Estimates from a network trained on simulations for materials that may not exist (not first-principles results).

Formula & Symmetry & Case & Theory & Remark & Result \\
\hline
Hf(SO$_{4}$)$_{2}$ & Pnma & at 300 K & ML-r²SCAN & - & heat-capacity-weighted mean anharmonic linewidth relative to frequency (%) 5.75 \\
Ra$_{3}$InSb$_{3}$ & Cmce & Sb antisite on the In site (SbIn), in the growth that favours it most & ML-r2SCAN+rVV10 with HSE06 band edges & further charges may be stable & defect formation energy at the valence band maximum (q = +1) 0.86 eV \\